| Crystal | Symmetry | Functional | Result |
|---|---|---|---|
| Mo2TaN3(10-10) surface | P-6m2 | ML-r²SCAN | surface formation energy 2.47 J/m² |
| a-S0.43Te0.32Ge0.25 | - | an ML model of a learned potential | density 3.78 g/cm^3 |